Formula & Symmetry & System & Functional & Remark & Result \\
\hline
silicon aluminum oxynitride glass (Si$_{0.96}$Al$_{0.04}$O$_{1.32}$N$_{0.44}$) & - & - & ML-HSE & a learned potential made the glass & predicted electronic gap counting tail states 4.88 eV \\
Na2WO4 & C2/m & (010) surface & ML-r2SCAN+rVV10 & - & IP 6.75 eV \\
amorphous As72La28 oxynitride with 11% N & - & - & ML-HSE & a learned potential made the glass & predicted electronic gap counting tail states 4.09 eV \\
Mg$_{6}$W$_{7}$ & R$\bar{3}$m, No. 166 & - & ML-r²SCAN & - & predicted band gap 0.00 eV \\
titanium monotelluride/c-BN (110) & - & - & ML-r²SCAN & - & γ$_{int}$ 2.45 J/m^2 \\
rhombohedral Ba$_{2}$NF (01$\bar{1}$2)/orthorhombic InGaN$_{2}$ (100) [wurtzite (11-20)] heterojunction, coincidence cell 3 & - & - & ML-r2SCAN+rVV10 with HSE06 band edges & - & VBO (film relative to the substrate) 0.70 eV \\
PbMoNbO4 & P42/m & - & ML-r2SCAN+U+rVV10 & - & formation energy per atom -2.07 eV/atom \\
C16H16BrNO5 & P21 & at 300 K & ML-r2SCAN+rVV10 & - & lattice contribution to thermal conductivity in the isotopically pure limit 1.20 W m-1 K-1 \\
trigonal BaMg$_{2}$Sb$_{2}$ (0001)/orthorhombic platinum tetrafluoride (010) heterojunction & - & - & ML-r2SCAN+rVV10 with HSE06 band edges & - & VBO (film relative to the substrate) 1.95 eV \\
ZnSb2 & Pna21 & temperature: 300 & ML-r²SCAN & - & isotopically pure average lattice thermal conductivity at 300 K (r2SCAN, BTE) 7.1 W m-1 K-1 \\
BaNiGe2 & R-3m & (10-14) surface & ML-r²SCAN & - & work function 3.19 eV \\
a-Sc$_{0.7}$Zr$_{0.3}$O$_{1.65}$ on an indium arsenide substrate & - & - & ML-r2SCAN with hybrid band edges & a learned potential made the glass; this method failed a lab check & CBO (insulator relative to the semiconductor) 3.22 eV \\
orthorhombic thallium fluoroberyllate (001) covered by δ-NbN (100) & - & - & ML-r2SCAN+rVV10 with HSE06 band edges & this method failed a lab check & electron Schottky barrier 1.02 eV \\
Pd$_{6}$Ni$_{2}$Ca$_{3}$Sr$_{4}$ & P$\bar{4}$2m, No. 111 & Pd–Ca antisite pair, charge: 0 & ML-r²SCAN & - & formation energy of a close antisite pair 1.89 eV \\
In0.3125Ga0.6875As/Ge on In0.9375Al0.0625As(110) & - & - & ML-HSE06 + SOC & this method failed a lab check & VBO (first layer relative to the second layer) -0.51 eV \\
monolayer ZrNCl on Re(0001) & - & - & ML-r2SCAN+rVV10 & - & unrelaxed work of separation W$_{sep}$ 0.45 J/m^2 \\
Sr4Ca2YAgHf8O24 & Pm & - & ML-HSE & - & predicted band gap 5.18 eV \\
AuRuHf$_{2}$ & P4/mmm, No. 123 & - & ML-r²SCAN & - & free-carrier plasma frequency 5.11 eV \\
Au6Pd2Ga & I4/mmm & (001) surface & ML-r²SCAN & - & work function 4.98 eV \\
AlHfLi$_{2}$ & Fm$\bar{3}$m, No. 225 & - & ML-r²SCAN & - & free-carrier plasma frequency 4.79 eV \\
elemental lead & R$\bar{3}$m, No. 166 & dilute As dopant & ML-r2SCAN+rVV10 & - & ΔH$_{sol}$ (elemental solute reference) 0.20 eV \\
PbMg$_{2}$GeO$_{4}$ & P2$_{1}$/m, No. 11 & - & ML-HSE & - & predicted band gap 1.83 eV \\
ZrW$_{2}$/boron arsenide (110) & - & - & ML-r²SCAN & - & γ$_{int}$ 0.52 J/m^2 \\
GaSc$_{6}$As$_{2}$S$_{3}$ & C2/m, No. 12 & - & ML-r²SCAN & - & formation energy per atom -1.68 eV/atom \\